Estimated by a model fitted to DFT

ML-estimated r²SCAN+rVV10 run on Ir2Si(010)/Cu3Au(110) interface finished: W_sep = 3.56 J/m²
ML-estimated r²SCAN+rVV10 run on Co2FeAl(100)/SrPd2(100) interface finished: W_sep = 3.09 J/m²
ML-estimated r²SCAN+rVV10 run on Sb2Te(0001)/ε-GaSe(0001) interface (remark: this method failed a lab check: work of separation) finished: W_sep = 0.21 J/m²
ML-estimated r²SCAN+rVV10 run on NiAl(110)/LiI(100) interface (remark: this method failed a lab check: work of separation) finished: W_sep = 0.33 J/m²
ML-estimated r²SCAN+rVV10 run on SrPd5(0001)/YMg(111) interface finished: W_sep = 5.05 J/m²
ML-estimated r²SCAN+rVV10 run on CsAu(110)/LaOF(100) interface finished: W_sep = 0.88 J/m²
ML-estimated r²SCAN+rVV10 run on Ti5Te4(110)/monoclinic MoO2(100) interface finished: W_sep = 0.94 J/m²
ML-estimated r²SCAN+rVV10 run on WC(11-20)/ScN(100) interface (remark: this method failed a lab check: work of separation) finished: W_sep = 1.81 J/m²
ML-estimated r²SCAN+rVV10 run on Ti(10-11)/PbS(111) interface (remark: this method failed a lab check: work of separation) finished: W_sep = 2.78 J/m²
ML-estimated r²SCAN+rVV10 run on Im-3m Na(100) on P63/mmc InGaO3(11-20) (remark: this method failed a lab check: work of separation) finished: W_sep = 2.19 J/m²
ML-estimated r²SCAN+rVV10 run on BiI3(01-12)/RuGa2(010) interface finished: W_sep = 1.02 J/m²
ML-estimated r²SCAN+rVV10 run on Au2O3(110)/WSe2(0001) interface finished: W_sep = 0.77 J/m²
ML-estimated r²SCAN+rVV10 run on Fd-3m MgCu2(111) on R-3c AlF3(0001) (remark: this method failed a lab check: work of separation) finished: W_sep = 1.42 J/m²
ML-estimated r²SCAN+rVV10 run on Li2S(110)/GdScO3(100) interface finished: W_sep = 1.24 J/m²
ML-estimated r²SCAN+rVV10 run on YAg(111)/Na(111) interface finished: W_sep = 1.18 J/m²
ML-estimated r²SCAN+rVV10 run on P63/mmc Pt2B(0001) on Im-3m W(110) finished: W_sep = 5.36 J/m²
ML-estimated r²SCAN+rVV10 run on Ho(10-10)/YbHg(100) interface finished: W_sep = 2.51 J/m²
ML-estimated r²SCAN+rVV10 run on MgAu(111)/SrSn(111) interface finished: W_sep = 1.51 J/m²
ML-estimated r²SCAN+rVV10 run on Ni(111)/Nb3B2(110) interface finished: W_sep = 4.73 J/m²
ML-estimated r²SCAN+rVV10 run on Hf2Ge(112)/ZnO(10-10) interface (remark: this method failed a lab check: work of separation) finished: W_sep = 2.88 J/m²
ML-estimated r²SCAN+rVV10 run on P4/mmm CoPt(100) on Pnma Ru2Si(100) finished: W_sep = 5.01 J/m²
ML-estimated r²SCAN+rVV10 run on KF(100)/Ag2O3(010) interface finished: W_sep = 0.69 J/m²
ML-estimated r²SCAN+rVV10 run on Ta2C(0001)/SrSi6N8(010) interface (remark: this method failed a lab check: work of separation) finished: W_sep = 3.34 J/m²
ML-estimated r²SCAN+rVV10 run on P42/mmc PtS(100) on F-43m BN(110) finished: W_sep = 1.19 J/m²